Estimates, from a fitted model

For each compound: ML-estimated highest Raman-active frequency [cm⁻¹]; ML-estimated formation enthalpy [eV/at.]
NaTbRu3 (Pm-3m) = 310 0.00
Fe2.64GeTe1.96S0.04 = 310 -0.16
CsAuSe5 = 260 -0.35
Mg3Pd2F10 = 560 -2.96
Yb2Pb2O7 = 670 -2.29
Rb2SbI3F2 = 340 -1.65
RbC8Br3O6 = 2000 -0.51
K3LaO8 = 890 -1.57